junction between InAsP (62.5% P) and InGaP (75% In), (001) orientation, at the in-plane lattice constant of InP by ML-HSE06 + spin-orbit coupling (remark: this method failed a lab check) → valence band lineup (first layer measured from the second layer) 0.15 eV
junction between AlN and In0.125Ga0.875As0.3125Sb0.6875, (001) orientation, at the in-plane lattice constant of InP by ML-HSE06 + spin-orbit coupling (remark: this method failed a lab check) → valence band lineup (first layer measured from the second layer) -1.82 eV
junction between Si0.53125Ge0.40625Sn0.0625 and SiGe (31.25% Ge), (001) orientation, at the in-plane lattice constant of Si0.75Ge0.25 by ML-HSE06 + spin-orbit coupling (remark: this method failed a lab check) → valence band lineup (first layer measured from the second layer) 0.32 eV
junction between CdS and In0.375Al0.3125Ga0.3125As, (001) orientation, at the in-plane lattice constant of GaAs by ML-HSE06 + spin-orbit coupling (remark: this method failed a lab check) → valence band lineup (first layer measured from the second layer) -1.34 eV
Al0.625Ga0.375N/In0.25Al0.75N on AlN(0001) by ML-HSE06 + spin-orbit coupling (remark: this method failed a lab check) → valence band lineup (first layer measured from the second layer) -0.42 eV
junction between In0.75Ga0.25As0.5625P0.4375 and MgSTe (12.5% Te), (110) orientation, at the in-plane lattice constant of Ge by ML-HSE06 + spin-orbit coupling (remark: this method failed a lab check) → valence band lineup (first layer measured from the second layer) 1.62 eV
junction between AlGaAs (56.25% Al) and InSb, (001) orientation, at the in-plane lattice constant of GaAs by ML-HSE06 + spin-orbit coupling (remark: this method failed a lab check) → valence band lineup (first layer measured from the second layer) -1.71 eV
junction between AlGaAs (93.75% Al) and AlGaAs (37.5% Al), (110) orientation, at the in-plane lattice constant of GaAs by ML-HSE06 + spin-orbit coupling (remark: this method failed a lab check) → valence band lineup (first layer measured from the second layer) -0.33 eV
junction between AlAsP (31.25% P) and Al0.625Ga0.375As0.25P0.75, (001) orientation, at the in-plane lattice constant of InAs0.1875P0.8125 by ML-HSE06 + spin-orbit coupling (remark: this method failed a lab check) → valence band lineup (first layer measured from the second layer) -0.12 eV
junction between InAlAs (68.75% In) and Al0.125Ga0.875As0.0625Sb0.9375, (001) orientation, at the in-plane lattice constant of In0.75Al0.25As by ML-HSE06 + spin-orbit coupling (remark: this method failed a lab check) → valence band lineup (first layer measured from the second layer) -0.79 eV
In0.4375Al0.5625As/In0.375Al0.3125Ga0.3125As on In0.6875Al0.3125P(001) by ML-HSE06 + spin-orbit coupling (remark: this method failed a lab check) → valence band lineup (first layer measured from the second layer) -0.13 eV
junction between InAsP (18.75% P) and HgMgSe (43.75% Hg), (001) orientation, at the in-plane lattice constant of ZnTe by ML-HSE06 + spin-orbit coupling (remark: this method failed a lab check) → valence band lineup (first layer measured from the second layer) 0.79 eV